Estimated by a model fitted to DFT

| compound | theory | remark | work of separation [J/m²] |
|---|---|---|---|
| cubic LiI(100)/cubic PbSe(100) junction | ML-r2SCAN+rVV10 | - | 0.5 |
| hexagonal Hf2S(0001)/hexagonal InN(0001)A junction | ML-r2SCAN+rVV10 | this method failed a lab check: work of separation | 4.13 |
| P63/mcm Zr5Si3(10-10) on Fm-3m Pt(100) | ML-r2SCAN+rVV10 | - | 5.84 |
| P6422 TaSi2(0001) on P63/mmc Cr2AlC(0001) | ML-r2SCAN+rVV10 | - | 5.65 |
| F-43m AlP(100) on Cmc21 SrBi2Ta2O9(100) | ML-r2SCAN+rVV10 | - | 2.9 |
| Pm-3m LaMg(100) on P63/mmc Ru(0001) | ML-r2SCAN+rVV10 | - | 3.34 |
| trigonal GeO2(10-10)/trigonal ZrSe2(0001) junction | ML-r2SCAN+rVV10 | - | 0.76 |
| cubic Pd(110)/tetragonal ZnIn2Se4(100) junction | ML-r2SCAN+rVV10 | this method failed a lab check: work of separation | 2.21 |